{"formula": "tetragonal SrRhAgAs (strontium rhodium silver arsenide)", "sg": "P4/nmm", "case": "neutral vacant Ag site (VAg), Ag-rich growth conditions", "xc": "ML-DFT (r2SCAN)", "formation energy [eV]": 0.22}
{"formula": "orthorhombic BiSc₄Se₃ (bismuth scandium selenide)", "sg": "Pmmm", "case": "neutral vacant Bi site (VBi), Bi-rich growth conditions", "xc": "ML-r2SCAN+rVV10", "formation energy [eV]": 2.19}
{"formula": "monoclinic Y₂CoTi₂N₅ (yttrium cobalt titanium nitride)", "sg": "Cm", "case": "neutral vacant N site (VN), N-rich growth conditions", "xc": "ML-DFT (r2SCAN)", "formation energy [eV]": 1.83}
{"formula": "Ca5Sn2O8", "sg": "Immm", "case": "neutral Ca vacancy, Ca-rich", "xc": "ML-DFT (r2SCAN)", "formation energy [eV]": 4.42}
{"formula": "BaZr4N6", "sg": "C2/m", "case": "neutral N vacancy, N-rich", "xc": "ML-DFT (r2SCAN)", "formation energy [eV]": 2.83}
{"formula": "Ta4CoC3", "sg": "P63/mmc", "case": "neutral C vacancy, C-rich", "xc": "ML-DFT (r2SCAN)", "formation energy [eV]": 1.29}
{"formula": "orthorhombic Mn₆Cr₄Ir₉Ru intermetallic", "sg": "Fmm2", "case": "neutral vacant Cr site (VCr), Cr-rich growth conditions", "xc": "ML-DFT (r2SCAN)", "formation energy [eV]": 2.32}
{"formula": "SrIn2O4", "sg": "P1", "case": "neutral Sr vacancy, Sr-rich", "xc": "ML-DFT (r2SCAN)", "formation energy [eV]": 9.02}
{"formula": "In2Ge2O7", "sg": "Fd-3m", "case": "neutral O vacancy, O-rich", "xc": "ML-DFT (r2SCAN)", "formation energy [eV]": 4.03}
{"formula": "monoclinic Fe₃GaB (iron gallium boride)", "sg": "C2/m", "case": "neutral vacant B site (VB), B-rich growth conditions", "xc": "ML-DFT (r2SCAN)", "formation energy [eV]": 0.89}
{"formula": "orthorhombic Ge₃TeO₈", "sg": "Pca2₁", "case": "neutral vacant Ge site (VGe), Ge-rich growth conditions", "xc": "ML-DFT (r2SCAN)", "formation energy [eV]": 7.86}
{"formula": "monoclinic Ti₃V₃C₅ (titanium vanadium carbide)", "sg": "Cm", "case": "neutral vacant C site (Va_C), C-rich growth conditions", "xc": "ML-DFT (r2SCAN)", "formation energy [eV]": 1.20}
{"formula": "rhombohedral Na₆UBN₅", "sg": "R3̄m", "case": "neutral vacant N site (VN), N-rich growth conditions", "xc": "ML-DFT (r2SCAN)", "formation energy [eV]": 2.29}
{"formula": "trigonal Zr₇B₂N₆", "sg": "P3̄m1", "case": "neutral vacant N site (VN), N-rich growth conditions", "xc": "ML-DFT (r2SCAN)", "formation energy [eV]": 3.32}
{"formula": "Mg2CdZnSe4", "sg": "I-42m", "case": "neutral Se vacancy, Se-rich", "xc": "ML-r2SCAN+rVV10", "formation energy [eV]": 3.68}
{"formula": "La2CrN3", "sg": "Cmce", "case": "neutral Cr vacancy, Cr-rich", "xc": "ML-DFT (r2SCAN)", "formation energy [eV]": 2.78}